# ML estimates for real and hypothetical materials

When InNbFe2 in P42/n is calculated with ML-PBEsol + spin-orbit coupling, the resistivity ρ at 300 K is 122 μΩ·cm.
When Cs₃NiO₄ in P2₁/c, No. 14 is calculated with ML-r2SCAN+U, the predicted bandgap is 1.36 eV.
We ran ML-r2SCAN on amorphous (HfO₂)₀.₆₁₄(Ta₂O₅)₀.₂₀₅(SiO₂)₀.₁₈₁ (remark: a learned potential made the glass) and found that its εs is 15.2.
When neutral V_O in ordered LiTa₀.₅Nb₀.₅O₃ in R3, No. 146 (O-rich conditions) is calculated with ML-r2SCAN, the defect formation enthalpy ΔHf is 6.51 eV.
When Al2AcPu3O12 in R-3m is calculated with ML-r2SCAN, the hole effective mass is 7.2 m0.
When O₄Pb₃Y₆Zr₇ in C2, No. 5 is calculated with ML-r2SCAN, the plasma energy ħω_p is 2.01 eV.
We ran ML-HSE06 + spin-orbit coupling on GaAs/Zn0.9375Mg0.0625Se on GaAs(001) (remark: this method failed a lab check) and found that its valence band lineup (GaAs measured from Zn₀.₉₃₇₅Mg₀.₀₆₂₅Se) is 0.95 eV.
We ran ML-r2SCAN+rVV10 with HSE06 band edges on the Pd(111)/LiTaO₃(10−10) interface and found that its n-type barrier height is 2.14 eV.
When Au(110)/monolayer MoTe₂ is calculated with ML-r2SCAN+rVV10, the unrelaxed work of separation W_sep is 0.91 J/m^2.
We ran ML-r2SCAN+rVV10 with HSE06 band edges on Ta(111)/monolayer arsenene (remark: this method failed a lab check) and found that its n-type barrier height is 1.31 eV.
When a film of Fm-3m Co₂FeAl(100) on P4/nmm BiOCl(001) is calculated with ML-r2SCAN+rVV10 (remark: this method failed a lab check), the interface separation energy is 0.74 J/m^2.
When C vacancy (V_C) diffusion in AlC₂Tc in P6₃/mmc, No. 194 (path: the easiest) is calculated with ML-r2SCAN on a learned potential's paths, the E_mig is 2.50 eV.
We ran ML-r2SCAN+rVV10 on Si9Ru2Rh4 in P-4c2 and found that its G is 101 GPa.
We ran ML-r2SCAN on amorphous (La₂O₃)₀.₄₁₂(SiO₂)₀.₄₇₃(Sc₂O₃)₀.₁₁₅ (remark: a learned potential made the glass) and found that its εs is 17.6.
When Y in Ta at 450 K is calculated with ML-r2SCAN, the segregation free energy at grain boundaries (ΔF_seg) is -0.97 eV.
We ran ML-r2SCAN+rVV10 with HSE06 band edges on an I4/mcm Nb₅Si₃(101) contact on R-3m TlBiS₂(01-12) (remark: this method failed a lab check) and found that its n-type barrier height is -0.14 eV.
When amorphous Al₀.₄₉Sc₀.₂₂Zr₀.₁₆Si₀.₁₃O₀.₈₀₅N₀.₅₆ is calculated with ML-r2SCAN with HSE06's shift (remark: a learned potential made the glass; this method failed a lab check), the predicted Tauc optical gap is 3.94 eV.
We ran ML-r2SCAN on I₂La₃Si₄Zn₂ in Immm, No. 71 and found that its bulk modulus B0 is 51.3 GPa.
We ran ML-r2SCAN on La8PSe4S3 in R-3m and found that its predicted bandgap is 0.00 eV.
When amorphous Si₀.₅₅Mg₀.₄₅O₀.₇₉₁N₀.₅₀₆ is calculated with ML-r2SCAN (remark: a learned potential made the glass), the predicted bandgap with tail states is 3.19 eV.
When a (0001)-oriented surface of ordered Cs₁.₅Rb₀.₅CrO₄ in P-3m1, No. 164 (from the bulk band edges) is calculated with ML-r2SCAN, the valence band maximum below the vacuum level is 5.40 eV.
We ran ML-RPBE on the (01-12) surface of Sc3AsSe2 in R-3m and found that its O adsorption energy (RPBE) is -1.73 eV.
We ran ML-r2SCAN+U and HSE06 on Cu₅O₈Pt₂Zn in P4, No. 75 and found that its ε∞ is 6.14.
We ran ML-r2SCAN+rVV10 with HSE06 band edges on Ca on La's site in BaLaAuSeS2 in Cmcm (remark: further charges may be stable) and found that its (-/0) acceptor level above the valence band is 0.12 eV.